According to ML-r2SCAN+rVV10, BeK4P2 (R-3m) (at 300 K) has a lattice thermal conductivity κL for 100 nm grains of 1.33 W/m-K.